Machine-learning estimates, not calculations

Crystal & Space group & System & Theory & Remark & Result \\
\hline
rhombohedral LaAlO$_3$ & - & Si-Ni pair (Si$_{\mathrm{Al}}$–Ni$_{\mathrm{La}}$) & surrogate hybrid DFT (HSE06) & shallow levels aren't counted & double donor level (+2/+1) below E$_c$ 4.81 eV \\
3C-SiC & - & Sn-N pair (Sn$_{\mathrm{C}}$–N$_{\mathrm{C}}$) & estimated hybrid DFT (HSE06) & - & binding energy of the complex for (N$_{\mathrm{C}}$-Sn$_{\mathrm{C}}$) (q = +2) formed from N$_{\mathrm{C}}$ (q = +1) + Sn$_{\mathrm{C}}$ (q = +1) (isolated defects minus complex) -0.11 eV \\
rutile SnO2 & P42/mnm & Ca on Sn's site next to Na on Sn's site & ML-predicted hybrid DFT (HSE06) & shallow levels aren't counted & triple acceptor level (-2/-3) above E$_v$ 1.97 eV \\
tetragonal SrTiO3 & I4/mcm & B on Ti's site next to Na on Ti's site & estimated hybrid DFT (HSE06) & - & binding energy of the complex for neutral pair from neutral constituents (isolated defects minus complex) 0.92 eV \\
orthorhombic HfO$_2$ & Pca2$_1$ & interstitial I diffusion, polar orthorhombic, singly negative & ML-estimated DFT (r2SCAN) & - & migration barrier 1.14 eV \\
ZnO & - & C-vacancy pair (C$_{\mathrm{i}}$–V$_{\mathrm{Zn}}$) & ML-predicted hybrid DFT (HSE06) & - & binding energy of the complex for E$_F$ = E$_v$ + E$_g$/2 (isolated defects minus complex) 4.2 eV \\
cubic ZnS & - & Na-Ag pair (Na$_{\mathrm{Zn}}$–Ag$_{\mathrm{Zn}}$) & surrogate hybrid DFT (HSE06) & - & binding energy of the complex for p-type limit, E$_F$ = E$_v$ (isolated defects minus complex) 0.52 eV \\
GaN & - & Ti-Al pair (Ti$_{\mathrm{Ga}}$–Al$_{\mathrm{Ga}}$) & ML-predicted hybrid DFT (HSE06) & shallow levels aren't counted & donor level (+1/0) above E$_v$ 2.85 eV \\
zircon-type HfSiO$_4$ & - & Y-Sr pair (Y$_{\mathrm{Hf}}$–Sr$_{\mathrm{Si}}$) & ML-estimated hybrid DFT (HSE06) & - & binding energy of the complex for E$_F$ = E$_v$ + E$_g$/2 (isolated defects minus complex) -0.64 eV \\
β-Si$_3$N$_4$ & - & H-La pair (H$_{\mathrm{i}}$–La$_{\mathrm{Si}}$) & ML-predicted hybrid DFT (HSE06) & - & binding energy of the complex for (La$_{\mathrm{Si}}$-H$_{\mathrm{i}}$) (q = -2) formed from La$_{\mathrm{Si}}$ (q = -1) + H$_{\mathrm{i}}$ (q = -1) (isolated defects minus complex) -0.21 eV \\
cubic ZnTe & - & B on Zn's site next to S on Te's site & surrogate hybrid DFT (HSE06) & shallow levels aren't counted & transition level (+1/-1) above E$_v$ 1.91 eV \\
diamond-cubic Ge & Fd-3m & B on Ge's site next to O on Ge's site & ML-estimated hybrid DFT (HSE06) & - & binding energy of the complex for (B$_{\mathrm{Ge}}$-O$_{\mathrm{Ge}}$) (q = -1) formed from B$_{\mathrm{Ge}}$ (q = -1) + O$_{\mathrm{Ge}}$ (q = 0) (isolated defects minus complex) 0.14 eV \\
tetragonal ZrSiO$_4$ & I4$_1$/amd & interstitial C diffusion, zircon-type, doubly negative & ML-hybrid DFT (HSE06) & - & migration barrier 1.39 eV \\
bixbyite In$_2$O$_3$ & - & Li-Zn pair (Li$_{\mathrm{i}}$–Zn$_{\mathrm{In}}$) & ML-predicted hybrid DFT (HSE06) & shallow levels aren't counted & donor level (+1/0) above E$_v$ 0.42 eV \\
alpha-Al$_2$O$_3$ & R-3c & Si-Nb pair (Si$_{\mathrm{Al}}$–Nb$_{\mathrm{Al}}$) & surrogate hybrid DFT (HSE06) & - & binding energy of the complex for (Nb$_{\mathrm{Al}}$-Si$_{\mathrm{Al}}$) (q = -1) formed from Nb$_{\mathrm{Al}}$ (q = 0) + Si$_{\mathrm{Al}}$ (q = -1) (isolated defects minus complex) 1.39 eV \\
cubic Sc$_2$O$_3$ & Ia-3 & Sc-vacancy-assisted migration of Sc-site W, bixbyite, net charge 0 & ML-estimated hybrid DFT (HSE06) & - & migration barrier 3.3 eV \\
tetragonal SnO & P4/nmm & interstitial Pt diffusion, tetragonal, singly positive & ML-estimated hybrid DFT (HSE06) & - & migration barrier 0.78 eV \\
diamond (C) & - & Zn-Sn pair (Zn$_{\mathrm{C}}$–Sn$_{\mathrm{C}}$) & ML-estimated hybrid DFT (HSE06) & - & binding energy of the complex for neutral pair from neutral constituents (isolated defects minus complex) 3.9 eV \\
CdTe & - & Cd-vacancy-assisted migration of Cd-site B, triply negative & estimated DFT (r2SCAN) & - & migration barrier 1.84 eV \\
monoclinic ZrO$_2$ & - & Cr-W pair (Cr$_{\mathrm{i}}$–W$_{\mathrm{Zr}}$) & ML-estimated hybrid DFT (HSE06) & - & binding energy of the complex for neutral pair from neutral constituents (isolated defects minus complex) 0.68 eV \\
monoclinic Ga$_2$O$_3$ & - & Mn-N pair (Mn$_{\mathrm{i}}$–N$_{\mathrm{O}}$) & ML-predicted hybrid DFT (HSE06) & - & binding energy of the complex for neutral pair from neutral constituents (isolated defects minus complex) 1.98 eV \\
Cu2O & Pn-3m & Pd migration by the interstitial mechanism, cuprite, charge +2 & ML-DFT (r2SCAN) & - & migration barrier 0.87 eV \\
low quartz (SiO$_2$) & - & vacancy-Sn pair (V$_{\mathrm{Si}}$–Sn$_{\mathrm{Si}}$) & ML-estimated hybrid DFT (HSE06) & - & binding energy of the complex for neutral pair from neutral constituents (isolated defects minus complex) 1.53 eV \\
2H-MoS$_2$ & P6$_3$/mmc & Ni-Zn pair (Ni$_{\mathrm{i}}$–Zn$_{\mathrm{Mo}}$) & ML-hybrid DFT (HSE06) & - & binding energy of the complex for n-type limit, E$_F$ = E$_c$ (isolated defects minus complex) 0.96 eV \\